Output of a DFT surrogate.

Compound; Method; Remark; E-modulus [GPa]
amorphous Ag0.61Si0.08Se0.31; ML-r2SCAN+rVV10; a learned potential made the glass; 41.9
amorphous Fe0.5Si0.36B0.14; ML-DFT-r2SCAN; "a learned potential made the glass; the modulus is about 15% above a fully relaxed glass's"; 183
amorphous In0.52Zn0.42Sn0.06Ox; ML-r2SCAN+rVV10; a learned potential made the glass; 105
amorphous In0.7Ti0.26S0.04; ML-r2SCAN+rVV10; a learned potential made the glass; 57
amorphous In0.75Ga0.13Zn0.12Ox; ML-r2SCAN+rVV10; a learned potential made the glass; 108
amorphous Ga0.58W0.33Te0.09; ML-r2SCAN+rVV10; a learned potential made the glass; 100
Ta0.46In0.16Si0.38 glass; ML-r2SCAN+rVV10; a learned potential made the glass; 145
amorphous Ta68N18La8Si6 oxide; ML-r2SCAN+rVV10; a learned potential made the glass; 83